Surrogate-model predictions

compound  symmetry  case  functional  remark  result
wurtzite ZnO  -  interstitially diffusing Au in the -1 charge state  ML-predicted r2SCAN  -  migration barrier 0.92 eV
α-SnO  -  complex of Nb replacing a Sn atom and Ti on the Sn site  surrogate HSE06  -  defect-pair binding energy for Nb_Sn(+1) + Ti_Sn(0) → Nb_Sn–Ti_Sn(+1) -0.01 eV
bulk hexagonal BN  -  Zn_B-V_N pair  ML-HSE06  -  neutral binding energy 6.03 eV
HfSiO4  I41/amd  P_Si-C_i pair  ML-HSE06  shallow levels aren't counted  location of ε(+2/+1) above the valence band edge 2.89 eV
beta-Si3N4  P63/m  Zn occupying one Si site with Lu at a site normally held by Si as its nearest neighbour  ML-estimated HSE06  shallow levels aren't counted  transition level above valence band (+1/0) 0.25 eV
4H-SiC  -  Pd substituting for Si next to a Sc atom occupying a Si site  ML-estimated HSE06  shallow levels aren't counted  thermodynamic -1/-2 level above the valence band 1.61 eV
monoclinic HfO2  -  Si_O-H_i pair  ML-predicted HSE06  -  binding energy for Si_O(-2) + H_i(-1) → Si_O–H_i(-3) 0.11 eV
Si-I  -  nearest-neighbor pair of an extra, interstitial Ni atom and an extra, interstitial C atom  surrogate HSE06  -  binding energy of the neutral pair 0.88 eV
zinc-blende GaAs  F-43m  Br_As-Se_As pair  surrogate HSE06  shallow levels aren't counted  +3/+1 level, VBM-referenced 0.73 eV
SnO2  -  0 state of Fe substituting Sn and migrating via a Sn vacancy, rutile  ML-r2SCAN  -  migration barrier 3.26 eV
β-Ga2O3  -  substitutional Ni on the Ga sublattice beside Be in place of one Ga atom  estimated HSE06  shallow levels aren't counted  location of ε(+1/0) above the valence band edge 0.91 eV
hexagonal GaN  -  substitutional Nb on the Ga site and one Sc atom in place of a host Ga atom side by side  ML-estimated HSE06  -  binding energy (positive if they attract) (Nb_Ga(+1) + Sc_Ga(0) → Nb_Ga–Sc_Ga(+1)) 0.24 eV